Estimates, from a fitted model

Table. ML-estimated formation enthalpy [eV per atom].
Ba3FeS7, -1.56
Ni5Pt, -0.07
Cd2C3 (Pnnm), 0.53
Nb4SiNi2, -0.41
SGe2, -0.24
Mg2Mn, 0.03
RhAuI6, -0.24
HfIr, -0.98
Ti0.985S1.25Te0.75, -1.22
niobium(IV) fluoride, -3.06
Ag2In (I4/mmm), -0.05
Ho31Rh20, -0.78
LiNbP6O18, -2.46
MoCl2O2, -1.48
CoTl2SnS4, -0.48
YbO2, -3.15
HgN2, 0.28
NaP2Ir, -0.65
Tm3Eu2Si6Pt30, -0.81
Pr2ZnN3, -1.22
LaSeBr, -2.32
Pr11Pd4Ag9, -0.46
Sr3SnBr2O10, -1.73
Cu2Zr, -0.17